These calculated values have been blurred a little, so none is exact

approximate HSE06 predicts that Ca on Hf's site next to S on O's site in monoclinic HfO2 (P21/c) has an E$_b$ (($\mathrm{Ca_{Hf}}$-$\mathrm{S_{O}}$)$^{0}$ from $\mathrm{Ca_{Hf}}^{2-}$ + $\mathrm{S_{O}}^{2+}$, energy released on pairing) of 1.75 eV.
approximate HSE06 gives the complex formed by a Zn atom occupying an In lattice site and an In vacancy in InP (indium monophosphide) (remark: Zn_In–v_In(0) can rearrange into a lower defect; the host may rearrange around Zn_In–v_In(0); Zn_In–v_In can rearrange into a lower defect; v_In(0) can rearrange into a lower defect; the host may rearrange around v_In(0); v_In can rearrange into a lower defect) an E$_b$ (neutral defects, energy released on pairing) of 2.61 eV.
approximate HSE06 predicts that the complex formed by an O vacancy and a H interstitial defect in rutile titanium(IV) oxide (remark: sensitive to the host's soft mode; v_O–H_i(+3) may not be converged; the atom fills the vacancy) has a transition level ε(3+/+) measured from the VBM of 3.07 eV.
approximate HSE06 predicts that the complex formed by an As atom occupying a N lattice site and a C atom occupying a Ga lattice site in GaN (gallium mononitride) (remark: As_N–C_Ga can rearrange into a lower defect) has an E$_b$ (($\mathrm{As_{N}}$-$\mathrm{C_{Ga}}$)$^{3+}$ from $\mathrm{As_{N}}^{+}$ + $\mathrm{C_{Ga}}^{2+}$, energy released on pairing) of 1.84 eV.
approximate HSE06 gives the complex formed by Ga on the As site and a N atom occupying an As lattice site in GaAs (gallium monoarsenide) an E$_b$ (Fermi level in the middle of the gap, energy released on pairing) of 0.69 eV.
approximate HSE06 gives the complex formed by a Cl atom occupying a C lattice site and a P atom occupying a Si lattice site in 4H-carborundum a transition level ε(3+/2+) measured from the VBM of 0.79 eV.
approximate HSE06 predicts that the complex formed by a C atom occupying an Al lattice site and a Ca atom occupying an Al lattice site in alpha-aluminum(III) oxide (R$\bar{3}$c, No. 167) has an E$_b$ (Fermi level at the valence band maximum, energy released on pairing) of -0.02 eV.
approximate HSE06 predicts that Li on Mg's site next to Li on Mg's site in MgO (Fm-3m) has an E$_b$ (($\mathrm{Li_{Mg}}$-$\mathrm{Li_{Mg}}$)$^{0}$ from $\mathrm{Li_{Mg}}^{0}$ + $\mathrm{Li_{Mg}}^{0}$, energy released on pairing) of -0.12 eV.